Estimated by a model fitted to DFT

rhombohedral LaAlO3, Ge on Al's site next to Ni on Al's site; ML-HSE06 (remark: shallow levels aren't counted); transition level for +2/+1 relative to the VBM 0.85 eV
4H-SiC, Be interstitial beside substitutional O on the C sublattice; ML-estimated HSE06 (remark: shallow levels aren't counted); transition level above valence band (+1/0) 2.21 eV
α-Al2O3, La substituting for Al directly beside substitutional Ag on the Al site; ML-HSE06 (remark: shallow levels aren't counted); transition level above valence band (+1/0) 0.82 eV
HfO2 (space group Pca21), F at a site normally held by O as a nearest neighbour of the S_O substitutional defect; estimated HSE06 (remark: shallow levels aren't counted); +1/-1 ionization level above the VBM 5.39 eV
zinc-blende InP (space group F-43m), Ge_In-F_i complex; ML-HSE06 (remark: shallow levels aren't counted); energy of the +2/0 transition above the valence band top 0.03 eV
wurtzite GaN (space group P63mc), Fe on Ga's site next to Ga on N's site; ML-predicted HSE06 (remark: shallow levels aren't counted); transition level for +4/+3 relative to the VBM 0.14 eV
monoclinic ZrO2, one Be atom in place of a host Zr atom paired with Hf substituting for Zr at nearest-neighbour distance; ML-estimated HSE06 (remark: shallow levels aren't counted); +2/+1 level, VBM-referenced 0.27 eV
β-Ga2O3, nearest-neighbour pair of a single Ag atom replacing Ga and interstitial Li; ML-predicted HSE06 (remark: shallow levels aren't counted); ε(0/-1) referenced to the valence band edge 1.45 eV
2H-AlN, K atom occupying an Al site beside Al substituting for N; ML-estimated HSE06 (remark: shallow levels aren't counted); transition level above valence band (-1/-2) 4.48 eV
fluorite CaF2, O_F substitutional defect next to an extra Co atom between lattice sites; ML-predicted HSE06 (remark: shallow levels aren't counted); (+1/0) level measured from the valence band maximum 4.63 eV
hexagonal La2O3, interstitial O atom immediately neighbouring In at a site normally held by La; ML-predicted HSE06 (remark: shallow levels aren't counted); transition level above valence band (+2/0) 0.91 eV
rock-salt MgO, Ti on the Mg sublattice as a nearest neighbour of Sn on the Mg sublattice; ML-estimated HSE06 (remark: shallow levels aren't counted); +3/+2 level relative to the VBM 3.91 eV
zinc-blende ZnSe, Nb atom occupying a Zn site next to a Zn vacancy; estimated HSE06 (remark: shallow levels aren't counted); transition level for +1/-1 relative to the VBM 0.34 eV
zinc-blende AlAs, N on As's site next to a vacancy of Al; ML-HSE06 (remark: shallow levels aren't counted); 0/-1 level, VBM-referenced 0.46 eV
diamond cubic Si (space group Fd-3m), nearest-neighbor pair of interstitial F and interstitial Cr; estimated HSE06 (remark: shallow levels aren't counted); transition level above valence band (+2/0) 0.24 eV
HfZrO4 (space group Pc), H_i defect next to Ga substituting for Hf, an ordered alloy; ML-estimated HSE06 (remark: shallow levels aren't counted); position of the 0/-2 level above the VBM 4.23 eV
α-quartz SiO2, nearest-neighbor pair of substitutional Te on the O sublattice and C at an O site; ML-estimated HSE06 (remark: shallow levels aren't counted); transition level above valence band (-1/-2) 5.55 eV
quartz-type GeO2, nearest-neighbor pair of a Na interstitial and P at a Ge site; ML-HSE06 (remark: shallow levels aren't counted); thermodynamic charge transition level (+2/0) from the valence band 3.78 eV
2H-WSe2, La occupying one W site immediately neighbouring the Se monovacancy; surrogate HSE06 (remark: shallow levels aren't counted); E(+1/0) − E_VBM 0.33 eV
bixbyite In2O3 (space group Ia-3), Sc_In-Zr_In complex; ML-predicted HSE06 (remark: shallow levels aren't counted); transition level above valence band (+2/+1) 0.1 eV
h-BN (space group P63/mmc), nearest-neighbour configuration of La occupying one B site and one F atom in place of a host N atom; ML-estimated HSE06 (remark: shallow levels aren't counted); location of ε(+1/0) above the valence band edge 3.24 eV
zircon-type HfSiO4, niobium on the silicon site paired with a Zn_Si substitution; ML-HSE06 (remark: shallow levels aren't counted); transition level above valence band (-1/-2) 5.35 eV